Every entry in this file is a machine-learned estimate of what the listed functional would return, not a calculated or measured result. Some random noise has been added.

For Ni(111) on LiTaO₃(112̄0) with carbon at an areal density of 11.1 nm^-2 between them (remark: this method failed a lab check: a work of adhesion's change between two substrates), the work of separation (relaxed, with the impurity staying on whichever surface gives the lower energy) at the ML-estimated r2SCAN+rVV10 level of theory is 0.67 J/m².
The ML-estimated DFT-r2SCAN value of the relaxed separation work for CuPd(110) on YVO₄(100) with boron at a coverage of 3/4 ML where the two meet (remark: not checked against measurements) is 0.5 J/m².
Method: ML-estimated r2SCAN+rVV10; property: impurity-modified work of separation; structure: Ir(001) bonded to Pd₂Si(0001) with a sheet density of 1.3e15 carbon atoms per cm² in between (remark: this method has passed no lab check, and failed one on pairs that react); value: 2.5 J/m².
In the ML-estimated r2SCAN+rVV10 description of the Pd(001)/PtCoO₂(112̄0) stack with oxygen impurities at 3.5e14 cm⁻² between the layers (remark: this method has passed no lab check, and failed one on pairs that react), the relaxed separation energy per unit area is 2.5 J/m².
For Ni(001) bonded to SrO(001) with 1/3 ML of sulfur in between (remark: this method failed a lab check: a work of adhesion's change between two substrates), the ML-estimated r2SCAN+rVV10 impurity-modified work of separation is 0.7 J/m².
The ML-estimated DFT-r2SCAN functional places the relaxed film-substrate work of separation for IrO₂(101) coated with Ag(001), with 6.1e14 sulfur atoms per square centimetre at the boundary (remark: not checked against measurements) at 1.21 J/m².
Within the ML-estimated r2SCAN+rVV10 approximation, the work of separation (relaxed, with the impurity staying on whichever surface gives the lower energy) for Au(001) deposited over aluminum at a coverage of 0.80 ML on IrO₂(100) (remark: this method has passed no lab check, and failed one on pairs that react) takes the value about 2.76 J/m².
Modelling Pb(111) on Hf-terminated HfB₂(0001) with 6.5 atoms/nm² of carbon between them (remark: this method has passed no lab check, and failed one on pairs that react) with ML-estimated r2SCAN+rVV10, one finds that the interfacial work of separation is 1.7 J/m².
